Estimated by a model fitted to DFT

{"formula": "cubic Co2FeAl(100)/tetragonal FeNi(001) stack", "xc": "ML-predicted r²SCAN+rVV10", "work of separation (WoS) [J/m²]": 4.91}
{"formula": "R-3m PdCoO2(01-15) on C2/m CoGe(110)", "xc": "ML-predicted r²SCAN+rVV10", "work of separation (WoS) [J/m²]": 2.86}
{"formula": "cubic ErSb(100)/tetragonal Nb4N5(001) stack", "xc": "ML-predicted r²SCAN+rVV10", "work of separation (WoS) [J/m²]": 1.35}
{"formula": "tetragonal CrO2(110)/tetragonal Bi2O2Se(101) stack", "xc": "ML-predicted r²SCAN+rVV10", "remark": "this method failed a lab check: work of separation", "work of separation (WoS) [J/m²]": 0.79}
{"formula": "I41/amd YSi2(001) on R-3m KErS2(0001)", "xc": "ML-predicted r²SCAN+rVV10", "remark": "this method failed a lab check: work of separation", "work of separation (WoS) [J/m²]": 0.32}
{"formula": "P-3m1 SnS2(0001) on F-43m HfPdSn(110)", "xc": "ML-predicted r²SCAN+rVV10", "work of separation (WoS) [J/m²]": 1.8}
{"formula": "hexagonal NbGe2(10-10)/orthorhombic ScAlN2(010) [wurtzite (10-10)] stack", "xc": "ML-predicted r²SCAN+rVV10", "remark": "this method failed a lab check: work of separation", "work of separation (WoS) [J/m²]": 2.63}
{"formula": "W(110) bonded to shcherbinaite-structured V2O5(001)", "xc": "ML-predicted r²SCAN+rVV10", "remark": "this method failed a lab check: a work of adhesion's change between two substrates", "interfacial cleavage energy [J/m²]": 2.24}
{"formula": "I4/mmm TaNi2(001) on R-3m GeSb2Te4(0001)", "xc": "ML-predicted r²SCAN+rVV10", "remark": "this method failed a lab check: work of separation", "work of separation (WoS) [J/m²]": 1.84}
{"formula": "I4/mmm Gd2BiO2(001) on Cmc21 ZrGeTe4(010)", "xc": "ML-predicted r²SCAN+rVV10", "remark": "this method failed a lab check: work of separation", "work of separation (WoS) [J/m²]": 2.02}
{"formula": "cubic NiAl(110)/hexagonal Nb3S4(10-10) stack", "xc": "ML-predicted r²SCAN+rVV10", "work of separation (WoS) [J/m²]": 1.54}
{"formula": "P-3m1 SiTe2(10-10) on I4/mmm Na4OI2(001)", "xc": "ML-predicted r²SCAN+rVV10", "remark": "this method failed a lab check: work of separation", "work of separation (WoS) [J/m²]": 0.18}
{"formula": "cubic CoGa(110)/orthorhombic GdScO3(001) stack", "xc": "ML-predicted r²SCAN+rVV10", "remark": "this method failed a lab check: work of separation", "work of separation (WoS) [J/m²]": 1.49}
{"formula": "Ir(111) bonded to δ-MoN-structured MoN(10−10)", "xc": "ML-predicted r²SCAN+rVV10", "remark": "this method has passed no lab check, and failed one on pairs that react", "interfacial cleavage energy [J/m²]": 3.05}
{"formula": "cubic CdS(111)B/cubic InAs(111)A stack", "xc": "ML-predicted r²SCAN+rVV10", "work of separation (WoS) [J/m²]": 1.65}
{"formula": "Pm-3m LaSn3(100) on P6422 TaSi2(10-10)", "xc": "ML-predicted r²SCAN+rVV10", "work of separation (WoS) [J/m²]": 2.21}